Machine-learning estimates, not calculations

| Compound | Case | Functional | Energy lowering upon pairing, Ge_Si(0) + H_i(-1) → Ge_Si–H_i(-1) [eV] |
|---|---|---|---|
| 3C-SiC | Ge_Si-H_i pair | ML-estimated HSE06 | -0.09 |